Output of a DFT surrogate for possibly hypothetical materials (not simulated directly)

| Formula | Symmetry | Functional | Vibrational free energy (100 K) [meV/atom] |
|---|---|---|---|
| Na4Tb3Si3O12Cl | Cc | ML-DFT-r2SCAN | 68.7 |